Estimated by a model fitted to DFT

| Compound | Method | Work of separation [J/m²] |
|---|---|---|
| tetragonal K2PtCl4(001)/rhombohedral AlF3(01-12) junction | ML-estimated r²SCAN+rVV10 | 0.2 |